Estimated by a model fitted to DFT

Q: What does ML-HSE06 give for the Ga_O-Be_i complex in β-Ga2O3 (remark: shallow levels aren't counted)?
A: The transition level above valence band (+5/+3) is 1.98 eV.

Q: What does ML-estimated HSE06 give for the Y_Zn substitutional defect next to W on the In sublattice in InGaZnO4 (space group P2/m) (an ordered alloy) (remark: shallow levels aren't counted)?
A: The transition level above valence band (+4/+3) is 1.81 eV.

Q: What does surrogate HSE06 give for a complex of Cu substituting for Zn and the Y_Zn substitutional defect at nearest-neighbour separation in wurtzite ZnO (remark: shallow levels aren't counted)?
A: The ε(+1/0) above the valence band maximum is 2.23 eV.

Q: What does surrogate HSE06 give for an extra, interstitial Mn atom beside a vacant Hf site in monoclinic HfO2 (space group P21/c) (remark: shallow levels aren't counted)?
A: The location of ε(+2/+1) above the valence band edge is 1.68 eV.

Task: estimate the ML-predicted HSE06 result for substitutional Ge on the Hf sublattice beside substitutional Al on the Si sublattice in hafnon, HfSiO4 (remark: shallow levels aren't counted).
Answer: thermodynamic charge transition level (0/-1) from the valence band 0.87 eV

Task: estimate the ML-predicted HSE06 result for the In_Zr-W_Zr pair in monoclinic ZrO2 (space group P21/c) (remark: shallow levels aren't counted).
Answer: ε(+1/0) − E_V 3.17 eV

Q: What does ML-estimated HSE06 give for a complex of S substituting for O and one Hf atom in place of a host In atom at nearest-neighbour separation in c-In2O3 (remark: shallow levels aren't counted)?
A: The transition level above valence band (+3/+1) is 1.25 eV.

Task: estimate the surrogate HSE06 result for Al at a site normally held by Zr in the first coordination shell of an extra K atom between lattice sites in Hf0.5Zr0.5O2 in hafnia's polar orthorhombic form, with Hf and Zr in alternate (001) planes (remark: shallow levels aren't counted).
Answer: transition level above valence band (0/-2) 5.57 eV

Q: What does ML-estimated HSE give for a pair made of germanium on a lattice site and vanadium in an interstitial position in diamond cubic Si (remark: shallow levels aren't counted)?
A: The ε(0/1+) − Ev is 1.01 eV.

Q: What does ML-estimated HSE06 give for the 1NN complex of a single B atom replacing Si with a single Li interstitial in Si2N2O (space group Cmc21) (remark: shallow levels aren't counted)?
A: The transition level for 0/-2 relative to the VBM is 5.95 eV.

Q: What does estimated HSE06 give for the nearest-neighbour pair of Ta substituting for Ga and one Ta atom in place of a host Ga atom in wurtzite GaN (space group P63mc) (remark: shallow levels aren't counted)?
A: The energy of the +2/+1 transition above the valence band top is 2.46 eV.

Task: estimate the ML-predicted HSE06 result for Ge on the C site next to Pt on the C site in diamond (C) (remark: shallow levels aren't counted).
Answer: location of ε(0/-1) above the valence band edge 3.18 eV

Q: What does estimated HSE06 give for a complex of Mn at a site normally held by Al and Ni at an interstitial site at nearest-neighbour separation in wurtzite AlN (remark: shallow levels aren't counted)?
A: The E(+2/+1) − E_VBM is 0.87 eV.

Q: What does ML-estimated HSE06 give for Na on the Al sublattice and one Zn atom in place of a host Al atom on neighbouring sites in α-Al2O3 (remark: shallow levels aren't counted)?
A: The 0/-1 charge-state transition energy above the VBM is 1.19 eV.

Task: estimate the surrogate HSE06 result for Sc replacing a Si atom beside a Na atom occupying a Si site in 4H-SiC (remark: shallow levels aren't counted).
Answer: thermodynamic -2/-3 level above the valence band 1.88 eV

Q: What does estimated HSE06 give for Se occupying one O site and P at a site normally held by Si side by side in low quartz (SiO2) (remark: shallow levels aren't counted)?
A: The thermodynamic charge transition level (+2/+1) from the valence band is 0.11 eV.

Task: estimate the ML-HSE06 result for one C atom in place of a host O atom with a single Co interstitial as its nearest neighbour in rock-salt MgO (remark: shallow levels aren't counted).
Answer: location of ε(+4/+3) above the valence band edge 1.23 eV

Task: estimate the estimated HSE06 result for a Ni_i interstitial beside C in place of one O atom in hexagonal La2O3 (remark: shallow levels aren't counted).
Answer: transition level above valence band (-1/-2) 3.63 eV

Task: estimate the estimated HSE06 result for an Al_Ce substitution next to P replacing a Ce atom in cubic CeO2 (remark: shallow levels aren't counted).
Answer: transition level for +3/+2 relative to the VBM 0.56 eV

Task: estimate the ML-predicted HSE06 result for Mn on the Al site paired with Y on the Al site in rhombohedral LaAlO3 (remark: shallow levels aren't counted).
Answer: ε(-1/-2) − E_V 4.81 eV

Task: estimate the ML-estimated HSE06 result for an indium atom occupying a tungsten site next to an O_S substitution in bulk 2H-WS2 (remark: shallow levels aren't counted).
Answer: location of ε(-1/-2) above the valence band edge 0.57 eV

Task: estimate the ML-predicted HSE06 result for the nearest-neighbour configuration of one Ag atom in place of a host Al atom and P at a site normally held by As in zinc-blende AlAs (space group F-43m) (remark: shallow levels aren't counted).
Answer: energy of the +1/0 transition above the valence band top 0.04 eV

Task: estimate the ML-predicted HSE06 result for a V_Ge vacancy beside C replacing a Ge atom in zinc-blende SiGe (space group F-43m) (an ordered alloy) (remark: shallow levels aren't counted).
Answer: energy of the -1/-2 transition above the valence band top 0.75 eV

Q: What does ML-HSE06 give for an interstitial Li atom as a nearest neighbour of Sn at a site normally held by Si in beta-Si3N4 (space group P63/m) (remark: shallow levels aren't counted)?
A: The thermodynamic +1/-1 level above the valence band is 3.36 eV.

Q: What does ML-HSE06 give for substitutional Si on the Cu site paired with one Na atom in place of a host Cu atom at nearest-neighbour distance in Cu2O (space group Pn-3m) (remark: shallow levels aren't counted)?
A: The E(+1/0) − E_VBM is 1.54 eV.